Compound & Symmetry & System & Method & Remark & Result \\
\hline
B4 Ca1 Eu2 O10 & P21/c, no. 14 & - & ML-r2SCAN+U and HSE06 & - & ε_∞ 3.43 \\
orthorhombic SiSe2(100)/orthorhombic AlGaN2(100) [wurtzite (11-20)] junction, lattice match 2 & - & - & ML-r2SCAN+rVV10 & this method failed a lab check & interface separation energy 0.34 J m⁻² \\
Ca1 Ge1 In1 O6 Y1 & C2/m, no. 12 & - & ML-r2SCAN+rVV10 & - & modulus of rigidity 58 GPa \\
Sr2Co(SeO3)3 & P-1 & - & ML-r2SCAN+U and PBEsol+U & - & ε_∞ 3.48 \\
Cu1 La1 Se2 & Pnma, no. 62 & - & ML-r2SCAN meta-GGA & - & ε_∞ 8.6 \\
Cs2 O6 Pu1 Rb3 & C2/m, no. 12 & (20-3) slab, from the bulk band edges & ML-HSE06 hybrid DFT & - & IP 3.79 eV \\
Mn2 Se4 Zr1 & C2/m, no. 12 & - & ML-r2SCAN+rVV10 & - & effective mass of holes 0.55 mₑ \\
amorphous Zn–Si–S (35 at.% Zn, 11 at.% Si and 54 at.% S) & - & - & ML-r2SCAN+rVV10 & a learned potential made the glass & formation energy -0.78 eV per atom \\
Ga4 Gd12 O23 & Pm, no. 6 & (10-2) slab, from the bulk band edges & ML-r2SCAN+U & - & IP 4.63 eV \\
Ag1 Bi4 Cd2 In1 Se10 & Pm, no. 6 & In-site vacancy (VIn) & ML-r2SCAN+rVV10 with HSE06 band edges & further charges may be stable & (0/+1) CTL above the VBM 0.24 eV \\
orthorhombic SiS2(110)/rhombohedral MoS2(0001) junction & - & - & ML-r2SCAN+rVV10 & this method failed a lab check & interface separation energy 0.18 J m⁻² \\
SrSnxTi1−xO3 (x = 0.25)/YxBi1−xScO3 (x = 0.5) heterostructure on a (001) PrScO3 substrate & - & - & an ML model of a dielectric-dependent hybrid + spin-orbit coupling & this method failed a lab check & conduction-band offset (Y0.5Bi0.5ScO3 minus SrSn0.25Ti0.75O3) 1.26 eV \\
Au4 La1 Y3 & P4/mmm, no. 123 & - & ML-r2SCAN meta-GGA & - & ω_p 4.93 eV \\
Al15 Co4 Dy6 Fe42 Ti8 & P-3m1, no. 164 & - & ML-r2SCAN meta-GGA & - & bulk modulus B_0 126 GPa \\
Hf4Ga3Al & Pmm2 & - & ML-r2SCAN meta-GGA & - & estimated energy band gap 0.00 eV \\
In0.4375Al0.3125Ga0.25P/In0.4375Ga0.5625P on In0.9375Ga0.0625P(110) & - & - & ML-HSE06 + spin-orbit coupling & this method failed a lab check & valence-band offset (In0.4375Al0.3125Ga0.25P minus In0.4375Ga0.5625P) -0.16 eV \\